ML estimates for materials that may not exist:

With ML-r²SCAN+rVV10, we obtain for lanthanum titanium niobium aluminum oxide glass (La0.59Ti0.2Nb0.11Al0.1O1.71) (remark: a learned potential made the glass) a density of 5.51 g/cm3. Calculations on tin tantalum oxide glass (Sn0.91Ta0.09O2.045) with ML-r²SCAN+rVV10 (remark: a learned potential made the glass) yield a density of 6.70 g/cm3. Calculations on barium tantalum oxide glass (Ba0.58Ta0.42O1.63) with ML-r²SCAN+rVV10 (remark: a learned potential made the glass) yield a density of 6.39 g/cm3. Calculations on amorphous P57Hf43 oxynitride with 9% N with ML-r²SCAN+rVV10 (remark: a learned potential made the glass) yield a density of 5.07 g/cm3. Calculations on amorphous Co72Al17Sn11 oxide with ML-r²SCAN+rVV10 (remark: a learned potential made the glass) yield a density of 5.38 g/cm3. Calculations on amorphous 48.2Al2O3·14Y2O3·13.2La2O3·24.6ZrO2 with ML-r²SCAN+rVV10 (remark: a learned potential made the glass) yield a density of 4.46 g/cm3. Calculations on Se-Ag-As-Si glass (27 at.% Ag, 15 at.% As and 3 at.% Si, balance Se) with ML-r²SCAN+rVV10 (remark: a learned potential made the glass) yield a density of 5.78 g/cm3. With ML-r²SCAN, we obtain for amorphous Fe39Ni27Co27Ga7 (remark: a learned potential made the glass) a density of 8.32 g/cm3. With ML-r²SCAN+rVV10, we obtain for GaZrHfON glass (24.8 at.% Ga, 8 at.% Zr, 7.2 at.% Hf, 45 at.% O and 15 at.% N) (remark: a learned potential made the glass) a density of 6.24 g/cm3. Calculations on Se-Si-As glass (29 at.% Si and 18 at.% As, balance Se) with ML-r²SCAN+rVV10 (remark: a learned potential made the glass) yield a density of 3.49 g/cm3. With ML-r²SCAN, we obtain for amorphous Ni91La9 (remark: a learned potential made the glass) a density of 8.63 g/cm3. Calculations on SiZrON glass (27.7 at.% Si, 11.3 at.% Zr, 26.8 at.% O and 34.1 at.% N) with ML-r²SCAN+rVV10 (remark: a learned potential made the glass) yield a density of 3.67 g/cm3.